{"formula": "rhombohedral ReSbO6", "sg": "No. 148", "xc": "ML-DFT (r2SCAN)", "Poisson ratio": 0.100}